None of the values below was calculated or measured; each is a machine-learned estimate of what the named method would yield. Some random noise has been added.

This section concerns the interface between Cr(110) and HfO2(-111) (baddeleyite type) containing fluorine impurities at 8.0e14 cm⁻² (remark: this method failed a lab check: a work of adhesion's change between two substrates), whose relaxed interfacial work of separation in surrogate r2SCAN+rVV10 is 1.0 J/m².
With exchange and correlation described by surrogate r2SCAN, the impurity-modified work of separation for a layer of Os(0001) on a substrate of TaN(10-11) (ε-TaN type) with nitrogen at 0.82 monolayer coverage sandwiched between them (remark: not checked against measurements) is 1.45 J/m².
Applied to a complex of one vacancy and one Al on adjoining lattice sites in diamond cubic silicon (No. 227) with one niobium atom in an interstitial position attached (remark: all defects neutral), surrogate HSE06 gives the interstitial-to-cluster binding energy as 2.3 eV.
Method: surrogate r2SCAN; property: solute segregation energy (energy with the dopant at its preferred interface site less that with it in the semiconductor); structure: substitutional antimony at the junction of Sb (arsenic type) and SiGe(110) (remark: an idealized interface); value: -1.2 eV.
The surrogate HSE06 functional places the capture energy (drop in energy on adding one neutral interstitial to the neutral cluster) for a single fluorine interstitial bound to the SbV complex in Si-I at about 2.4 eV.
With exchange and correlation described by surrogate HSE06, the binding energy Eb (neutral pair from neutral constituents, isolated defects minus complex) for a C_Ge-C_Ge pair in diamond-cubic germanium (Fd3̄m) is -1.0 eV.
Within the surrogate HSE06 approximation, the E_bind (> 0 is attractive) for neutral defects for a Ga monovacancy adjacent to substitutional O on the As site in CuAu-I ordered In₀.₅Ga₀.₅As (an ordered alloy) takes the value 1.9 eV.
For a system consisting of a vacant site bordered by four Mg in substitutional positions in α-germanium after capturing interstitial chlorine, the surrogate HSE06 interstitial binding energy (relative to the existing neutral cluster and a distant neutral interstitial, positive if bound) is 5.6 eV.
Modelling the H_i defect at the interface that SiGe(110) forms with Pt (remark: an idealized interface) with surrogate r2SCAN, one finds that the segregation energy per atom (most stable interface position minus a position inside the semiconductor) is -1.06 eV.
The surrogate r2SCAN+rVV10 work of separation (relaxed separated slabs minus the joined interface, per unit area, with the impurity on its preferred side) for the Os(0001)/Fe2P-structured Pd2Si(11-21) junction incorporating chromium at an areal density of 11.3 nm^-2 (remark: this method has passed no lab check, and failed one on pairs that react) is 4.8 J/m².
[surrogate r2SCAN] The dopant segregation energy for one sulfur atom in place of a host Si atom sitting between the Ti3Pd5 film and the Si(110) surface (remark: an idealized interface) is about -1.93 eV.
The entry for phosphorus on a host lattice site at the interface of TiNi2Ga on Si(100) (remark: an idealized interface) records the surrogate r2SCAN segregation energy (minimum dopant energy over interface sites minus its energy within the semiconductor) as -0.29 eV.
Using surrogate r2SCAN, we find that the interface segregation energy (referenced to the dopant inside the semiconductor, negative if the best interface site attracts it) for a-Zr0.7La0.3O1.85 on Si(100) with an interstitial hafnium atom at the interface (remark: an idealized interface; a learned potential made the glass) is about -2.7 eV.
The surrogate HSE06 prediction for the binding energy of the complex (neutral pair from neutral constituents, positive if bound) of Li on Hf's site next to interstitial Ag in HfO2 (Pca21) is 6.9 eV.
Next is Al-terminated 211 MAX-structured Nb2AlC(0001) covered first with hydrogen at 10.4 atoms per nm² and then with Bi(0001) (remark: this method has passed no lab check, and failed one on pairs that react), where surrogate r2SCAN+rVV10 puts the separation energy per unit area (after relaxation, impurity kept on the side that minimizes the energy) at about 0.67 J/m².
